Q: What does ML-r²SCAN+rVV10 give for a film of Im-3m Li(111) on P-3m1 Ge2Sb2Te5(0001) (remark: this method failed a lab check)?
A: The interface separation energy is 1.31 J m-2.

Q: What does ML-r²SCAN and HSE06 give for monoclinic GdB2O4F in P2_1/c, #14?
A: The εs is 9.7.

Task: estimate the ML-RPBE result for orthorhombic Rh5LaSi2 (011) in Immm, #71.
Answer: RPBE adsorption energy of C 1.85 eV

Q: What does ML-r2SCAN meta-GGA give for a dilute solid solution of yttrium in hexagonal Hf (hafnium metal) in P6/mmm, #191?
A: The solution energy relative to the elemental solute is 0.57 eV.

Q: What does ML-r2SCAN meta-GGA give for tetragonal Ga2Ru4PtMg in P4/mmm, #123?
A: The enthalpy of formation is -0.19 eV per atom.

Q: What does ML-r²SCAN+rVV10 give for amorphous SnAsSbTe (atomic ratio Sn:As:Sb:Te = 5:20:45:30) (remark: a learned potential made the glass)?
A: The volumetric mass density is 5.93 g/cc.

Q: What does ML-r²SCAN+rVV10 give for monoclinic MnBi3S6 in P2_1/m, #11?
A: The conduction-band effective mass is 1.70 m₀.

Task: estimate the ML-r²SCAN with HSE06 band edges result for antisite aluminum on the cadmium sublattice (AlCd) in rhombohedral AlCdSbTe in R3m, #160 (remark: further charges may be stable).
Answer: acceptor ionization energy (−1/0) 1.80 eV

Task: estimate the ML-r²SCAN+rVV10 with HSE06 band edges result for the Sc(0001)/WSe2 monolayer contact (remark: this method failed a lab check).
Answer: n-type Schottky barrier height 0.69 eV

Q: What does ML-r2SCAN meta-GGA give for a-SiO2/(P,W)Ox/a-HfO2 (P:W = 75:25 in the interlayer) (remark: a learned potential made the glass; this method failed a lab check; the HfO2 is largely crystalline)?
A: The threshold-voltage change (ΔVTH) is -0.462 V.

Task: estimate the ML-r²SCAN and r²SCAN+rVV10 result for monoclinic Zn2Y4Te8P4Se3 in P2_1/m, #11.
Answer: εs 16.2

Q: What does ML-r2SCAN meta-GGA give for monoclinic Be16Mg7N15 in C2/m, #12?
A: The high-frequency relative permittivity is 4.79.

Task: estimate the ML-r2SCAN meta-GGA result for tetragonal Hf2NbIn3B3Ir18 (001) in P4/mmm, #123.
Answer: work function Φ 4.40 eV

Task: estimate the ML-r2SCAN meta-GGA result for cubic InRh3 in Pm-3m, #221.
Answer: mean linear CTE at 300 K 11.1 ×10⁻⁶ K⁻¹

Q: What does ML-HSE06 hybrid DFT give for monoclinic Nd2CaTe4 in P2_1/c, #14 (remark: 4f levels left out)?
A: The estimated band gap is 1.33 eV.

Task: estimate the ML-r²SCAN+rVV10 result for monoclinic MnH14C10O4 in P2_1/c, #14.
Answer: conduction-band effective mass 6.7 m₀

Q: What does an ML model of the study of a defect (r²SCAN, against HSE06's band edges) give for an interstitial hydrogen atom (H_i) in orthorhombic CuO2 (copper dioxide) in Pbca, #61 (remark: further charges may be stable)?
A: The defect formation energy (DFE) with EF at the center of the band gap, under defect-favoring growth conditions is 0.91 eV.

Task: estimate the ML-HSE06+SOC result for In0.125Ga0.875As0.8125Sb0.1875/MgSe on InP(001) (remark: this method failed a lab check).
Answer: valence-band edge of In0.125Ga0.875As0.8125Sb0.1875 above that of MgSe 2.08 eV

Q: What does ML-r2SCAN meta-GGA give for orthorhombic Ta4CaN6 (023) in Cmcm, #63?
A: The work function Φ is 3.37 eV.

Q: What does ML-r²SCAN+rVV10 with HSE06 band edges give for substitutional nitrogen on the selenium site (NSe) in orthorhombic AgRbSe4 in P2_12_12_1, #19 (remark: further charges may be stable)?
A: The acceptor ionization energy (−1/0) is 1.14 eV.

Q: What does ML-r2SCAN meta-GGA give for amorphous Fe83Zr17 (remark: a learned potential made the glass; the modulus is about 15% above a fully relaxed glass's)?
A: The Young's modulus of elasticity is 125 GPa.

Task: estimate the ML-r²SCAN+rVV10 result for a film of C2/c Bi2Se3O10(110) on I4/mcm AgAuF4(100) (remark: this method failed a lab check).
Answer: interface separation energy 0.49 J m-2

Task: estimate the ML-r²SCAN+rVV10 result for amorphous Ti–Si–O (18.3 at.% Ti, 15 at.% Si and 66.7 at.% O) (remark: a learned potential made the glass).
Answer: volumetric mass density 2.97 g/cc

Q: What does an ML model of a learned potential give for amorphous GeAsTe (atomic ratio Ge:As:Te = 16:20:64)?
A: The volumetric mass density is 5.29 g/cc.

Task: estimate the ML-r²SCAN+rVV10 result for triclinic Sc4CS7 in P1, #1.
Answer: conduction-band effective mass 0.98 m₀

Task: estimate the ML-r²SCAN+rVV10 result for AlPSe4 in P222 (remark: without LO-TO splitting).
Answer: maximum zone-center phonon frequency (no LO-TO splitting) 489 cm-1

Task: estimate the ML model of a learned potential result for amorphous As96Ta4 oxide.
Answer: volumetric mass density 3.71 g/cc

Task: estimate the ML-r²SCAN+rVV10 with HSE06 band edges result for Fm-3m BaF2(110) on R-3m Bi2Se3(0001).
Answer: valence-band edge of BaF2 above that of Bi2Se3 -2.67 eV

Task: estimate the ML model of a dielectric-dependent hybrid+SOC result for the interface of LaScO3 with SrHfO3, coherently strained to (001)-oriented NdScO3 (remark: this method failed a lab check).
Answer: conduction-band edge of SrHfO3 above that of LaScO3 -0.38 eV

Q: What does ML-r2SCAN meta-GGA give for monoclinic Be3Mg2Te4P2 in Cm, #8 (remark: without LO-TO splitting)?
A: The maximum zone-center phonon frequency (no LO-TO splitting) is 538 cm-1.

Q: What does ML-HSE06 with spin-orbit coupling where it matters, over all directions give for monoclinic Cr2NaK3O8?
A: The conduction-band effective mass is 6.0 m₀.

Q: What does ML-r²SCAN with HSE06's shift give for amorphous GaGeTeS (atomic ratio Ga:Ge:Te:S = 30:28:14:28) (remark: a learned potential made the glass; this method failed a lab check)?
A: The estimated band gap energy by the Tauc method is 0.89 eV.